Rough figures, taken from calculations and perturbed at random

With approximate hybrid DFT (HSE06), we obtain for S-site P paired with S-site P (P_S–P_S) in molybdenite (MoS2) (P63/mmc) (remark: P_S–P_S(0) has its parts in two layers; P_S–P_S(-1) has its parts in two layers) a trap level E_t − E_v (−/0) of 0.2 eV. With approximate hybrid DFT (HSE06), we obtain for Al on Y's site next to interstitial O in cubic Y2O3 (Ia-3) a trap level E_t − E_v (2−/0) of 2.27 eV. With approximate hybrid DFT (HSE06), we obtain for Al-site Y paired with Al-site Ga (Y_Al–Ga_Al) in wurtzite AlN (P63mc) a trap level E_t − E_v (0/+) of 0.19 eV. With approximate hybrid DFT (HSE06), we obtain for Hf-site Ti paired with a Si-on-Hf antisite defect (Ti_Hf–Si_Hf) in hafnon (HfSiO4) a trap level E_t − E_v (2−/−) of 5.65 eV. Calculations on H at an interstitial site paired with Zr-site Sr (H_i–Sr_Zr) in monoclinic ZrO2 with approximate hybrid DFT (HSE06) yield a trap level E_t − E_v (3−/−) of 4.28 eV. Calculations on Hf-site Sn paired with Hf-site Sc (Sn_Hf–Sc_Hf) in monoclinic HfO2 with approximate hybrid DFT (HSE06) yield a trap level E_t − E_v (−/0) of 0.71 eV. Calculations on O-site N paired with Zr-site La (N_O–La_Zr) in monoclinic ordered Hf0.5Zr0.5O2 (Pc) (chemically ordered alloy) with approximate hybrid DFT (HSE06) (remark: the host may rearrange around La_Zr–N_O(+6); La_Zr–N_O(+6) may not be converged; La_Zr–N_O(+4) has rearranged away from the named sites; La_Zr–N_O(+4) may not be converged) yield a trap level E_t − E_v (4+/6+) of 0.46 eV. Calculations on an O vacancy defect paired with Sn-site In (Vac_O–In_Sn) in alpha-SnO (P4/nmm) with approximate hybrid DFT (HSE06) yield a trap level E_t − E_v (−/+) of 0.57 eV. With approximate hybrid DFT (HSE06), we obtain for Ga-site Be paired with Ga-site Be (Be_Ga–Be_Ga) in monoclinic Ga2O3 a trap level E_t − E_v (−/0) of 1.41 eV. With approximate hybrid DFT (HSE06), we obtain for As-site Si paired with As-site Si (Si_As–Si_As) in zinc-blende GaAs a trap level E_t − E_v (−/0) of -0.21 eV. Calculations on an O vacancy defect paired with Al-site Si (Vac_O–Si_Al) in sapphire (Al2O3) with approximate hybrid DFT (HSE06) (remark: Si_Al–v_O can rearrange into a lower defect) yield a trap level E_t − E_v (+/2+) of 2.34 eV. With approximate hybrid DFT (HSE06), we obtain for O at an interstitial site paired with Si-site C (O_i–C_Si) in β-Si3N4 (P63/m) (remark: C_Si–O_i(+2) can rearrange into a lower defect; C_Si–O_i(0) can rearrange into a lower defect; C_Si–O_i can rearrange into a lower defect; the host may rearrange around C_Si–O_i(+2)) a trap level E_t − E_v (0/2+) of -0.13 eV. With approximate hybrid DFT (HSE06), we obtain for O at an interstitial site paired with Si-site Sc (O_i–Sc_Si) in 4H-SiC (remark: at or just beyond a band edge in HSE06) a trap level E_t − E_v (+/2+) of 0 eV. Calculations on a N vacancy defect paired with Ga-site Cd (Vac_N–Cd_Ga) in wurtzite GaN (P63mc) with approximate hybrid DFT (HSE06) yield a trap level E_t − E_v (0/2+) of 0.48 eV. Calculations on Sn-site Ca (Ca_Sn) in rutile SnO2 with approximate hybrid DFT (HSE06) (remark: the host may rearrange around Ca_Sn(+2)) yield a trap level E_t − E_v (+/2+) of 0.25 eV. Calculations on Hf on La's site next to Zr on La's site in hexagonal La2O3 (P-3m1) with approximate hybrid DFT (HSE06) (remark: a level of Hf_La–Zr_La(-1) may be missing) yield a trap level E_t − E_v (2−/−) of 5.07 eV. Calculations on interstitial Cu in diamond cubic Si (Fd-3m) with approximate hybrid DFT (HSE06) yield a trap level E_t − E_v (0/+) of 0.82 eV. With approximate hybrid DFT (HSE06), we obtain for an oxygen–gallium divacancy (Vac_O–Vac_Ga) in monoclinic ZnGaInO4 (P2/m) (chemically ordered alloy) (remark: the host may rearrange around v_Ga–v_O(+2); a lower state of v_Ga–v_O(+2) may be missing) a trap level E_t − E_v (0/2+) of 0.81 eV. With approximate hybrid DFT (HSE06), we obtain for H at an interstitial site paired with a Be vacancy defect (H_i–Vac_Be) in alpha-BeO a trap level E_t − E_v (3−/−) of 7.54 eV. Calculations on an In vacancy defect paired with P-site O (Vac_In–O_P) in zinc-blende InP with approximate hybrid DFT (HSE06) (remark: O_P–v_In(+4) can rearrange into a lower defect; the host may rearrange around O_P–v_In(+4); O_P–v_In(+2) can rearrange into a lower defect; O_P–v_In can rearrange into a lower defect; the host may rearrange around O_P–v_In(+2); at or just beyond a band edge in HSE06) yield a trap level E_t − E_v (2+/4+) of -0.34 eV. Calculations on Zr-site La (La_Zr) in zircon-type ZrSiO4 with approximate hybrid DFT (HSE06) yield a trap level E_t − E_v (0/+) of 0.4 eV. With approximate hybrid DFT (HSE06), we obtain for O-site C paired with Si-site As (C_O–As_Si) in low quartz (SiO2) (remark: As_Si–C_O(+1) can rearrange into a lower defect; As_Si–C_O can rearrange into a lower defect; the host may rearrange around As_Si–C_O(+2)) a trap level E_t − E_v (+/2+) of 0.39 eV. Calculations on a N vacancy defect paired with N-site C (Vac_N–C_N) in orthorhombic Si2N2O (Cmc21) with approximate hybrid DFT (HSE06) (remark: C_N–v_N can rearrange into a lower defect; at or just beyond a band edge in HSE06) yield a trap level E_t − E_v (3−/2−) of 6.5 eV. Calculations on substitutional N paired with substitutional Mg (N_C–Mg_C) in diamond (C) with approximate hybrid DFT (HSE06) yield a trap level E_t − E_v (0/+) of 1.37 eV. Calculations on Si on Ga's site next to interstitial H in CuAu-I ordered InGaAs2 (P-4m2) (an ordered alloy) with approximate hybrid DFT (HSE06) (remark: Si_Ga–H_i(+2) can rearrange into a lower defect) yield a trap level E_t − E_v (0/2+) of -0.29 eV. Calculations on a Zn vacancy defect paired with Zn-site Cu (Vac_Zn–Cu_Zn) in zincite (ZnO) with approximate hybrid DFT (HSE06) yield a trap level E_t − E_v (0/+) of 0.68 eV. With approximate hybrid DFT (HSE06), we obtain for B-site Si paired with a B-on-N antisite defect (Si_B–B_N) in hexagonal BN (remark: B_N–Si_B(-3) may not be converged) a trap level E_t − E_v (3−/−) of 5.58 eV. With approximate hybrid DFT (HSE06), we obtain for Ca-site Y paired with Ca-site Y (Y_Ca–Y_Ca) in α-CaF2 (remark: the host may rearrange around Y_Ca–Y_Ca(0)) a trap level E_t − E_v (0/2+) of 8.53 eV. With approximate hybrid DFT (HSE06), we obtain for In-site Ga paired with O-site C (Ga_In–C_O) in c-In2O3 (remark: C_O–Ga_In(+6) may not be converged) a trap level E_t − E_v (4+/6+) of 1.51 eV. With approximate hybrid DFT (HSE06), we obtain for a vacancy of Si next to interstitial H in zinc-blende SiGe (F-43m) (an ordered alloy) a trap level E_t − E_v (0/+) of 0.26 eV. Calculations on Cu-site Zn paired with O-site Cl (Zn_Cu–Cl_O) in cubic Cu2O (Pn-3m) with approximate hybrid DFT (HSE06) (remark: the host may rearrange around Cl_O–Zn_Cu(-1)) yield a trap level E_t − E_v (−/0) of 1.18 eV.